ML-DFT-r2SCAN gives a neutral vacancy on the selenium sublattice in Cd1 Pd1 Se2 [P21/c] (Se-rich) a ΔEf of 2.1 eV. ML-DFT-r2SCAN predicts that a neutral vacancy on the sulfur sublattice in As2 Na1 S4 Tl1 [P1] (S-rich) has a ΔEf of 1.0 eV. ML-DFT-r2SCAN gives a neutral vacancy on the oxygen sublattice in Cr3 La1 O12 Sr3 Ta1 [Amm2] (O-rich) a ΔEf of 4.1 eV. ML-DFT-r2SCAN predicts that a neutral In vacancy in HgIn2O4 [Pnma] (In-rich) has a ΔEf of 8.3 eV. ML-DFT-r2SCAN predicts that a neutral vacancy on the carbon sublattice in C3 Hf1 Ta2 [Immm] (C-rich) has a ΔEf of 0.7 eV. ML-r2SCAN+rVV10 predicts that a neutral vacancy on the sulfur sublattice in Ce1 Mn1 Rb1 S3 [Cmcm] (S-rich) has a ΔEf of 4.4 eV. ML-r2SCAN+rVV10 gives a neutral Te vacancy in Ag6Hg4Sb6Te16PtS [P-1] (Te-rich) a ΔEf of 1.1 eV. ML-r2SCAN+rVV10 gives a neutral vacancy on the yttrium sublattice in In1 Te2 Y1 [C2/m] (Y-rich) a ΔEf of 4.4 eV. ML-DFT-r2SCAN gives a neutral O vacancy in C7H6O2S5 [P21] (O-rich) a ΔEf of 2.2 eV. ML-DFT-r2SCAN gives a neutral vacancy on the sulfur sublattice in Ba1 Ni1 O1 S1 [Cmcm] (S-rich) a ΔEf of 3.2 eV. ML-r2SCAN+U gives a neutral vacancy on the calcium sublattice in Ca1 O10 V4 [Pmm2] (Ca-rich) a ΔEf of 7.3 eV. ML-DFT-r2SCAN predicts that a neutral Al vacancy in ZnCuAl2S4 [I-42m] (Al-rich) has a ΔEf of 0.4 eV.